Machine-learning estimates, not calculations

Compound, Symmetry, System, Method, E_b (> 0 is attractive) for (Zn_Si-Zr_Si)[2−] formed from Zn_Si[2−] + Zr_Si[0] [eV]
α-quartz SiO2, P3221, Zn on Si's site next to Zr on Si's site, ML-predicted HSE06, 0.04